Estimates, from a fitted model

# ML-estimated static dielectric constant; ML-estimated formation enthalpy [eV/at.]
rhodium tribromide: 6.4 -0.59
NaP2O5: 5.5 -2.42
Cl3EuH18O9: 5.6 -1.24
AsO₂F: 7.3 -1.60
Yb₃Zr₃Ta₅N₂O₂₀: 34.1 -3.27
W₁₆.₉₄S₀.₀₆O₄₇: 69 -2.17
Ti₀.₉₆Tb₀.₀₄O₂: 53 -3.28
SrLa₀.₉₇Nd₀.₀₃GaO₄: 22.3 -3.13
Ca₀.₀₄Ba₀.₉₆NiS₂: 19.6 -1.39
samarium trihydride: 18.3 -0.61
Sr₂Gd₃NbSi₂O₁₃: 16.3 -3.46
Mg₀.₉Cd₀.₁Cl₂: 6.1 -2.13
SmTiNbO₆: 33.5 -3.35
CaGeSnO₅: 14.6 -2.41
tetragonal Sr₂Hf₂MgO₇ (P4̄2₁m): 19.5 -3.58
Sr2EuTaO6: 28.7 -3.43
Ba₄.₈₅Sr₀.₁₅Ta₄O₁₅: 31.2 -3.31
YCu₂O₅: 11.9 -1.75
Sr₅Nb₃SbSe₁₅: 21.4 -1.32
SZr₀.₃Ti₀.₇O₃: 21.3 -2.36
SrGa₂SiO₃N₂: 10.5 -2.06
CaNi3Ti4O12: 56 -2.71
As5FeO14: 8.1 -1.43
SmVS₄: 13.0 -1.43